Estimated by a model fitted to DFT

Q: What does ML-predicted HSE06 give for the zirconium–niobium complex (Zr_Hf–Nb_Hf) in monoclinic hafnium oxide [P2_1/c]?
A: The E_b (energy released on pairing) for Nb_Hf^{•} + Zr_Hf^{×} → (Nb_Hf–Zr_Hf)^{•} is 0 eV.